Approximate values from a learned model for materials that may not exist (not simulated directly).

| crystal | method | remark | static dielectric constant |
|---|---|---|---|
| amorphous La67Hf28Zr5 oxide | ML-DFT-r2SCAN | a learned potential made the glass | 24 |